Surrogate-model predictions

4H-SiC, Ti on the Si site paired with a Si vacancy [0] by estimated HSE06 => rate-limiting migration barrier 6.03 eV
Sc2O3, diffusing B interstitials with charge +1, bixbyite by ML-estimated HSE06 => activation energy for migration 1.82 eV